Estimates, from a fitted model

Columns: ML-estimated modulus of rigidity [GPa]; ML-estimated total thermal conductivity [W/(m K)]; ML-estimated temperature of fusion [K]; ML-estimated highest zone-center phonon frequency [cm^-1]; ML-estimated linear thermal expansion coefficient [10⁻⁶/K]
Mg2Si0.79Ge0.2Sb0.0095P0.0005, 47.0 3.8 1336 290 13
Y8Mg6Si9, 60 12 1843 350 12
Bi2MoS, 21.2 4.4 1032 340 13
TePAuCl10, 5.0 0.53 376 550 31
NbC0.8194O0.1446, 155 26 2958 690 7.8
In1.59Bi0.41Te3, 14.1 0.58 909 170 15
Al0.5In0.5, 12.9 120 584 220 26
TmSi2Ir, 67 15 2080 420 10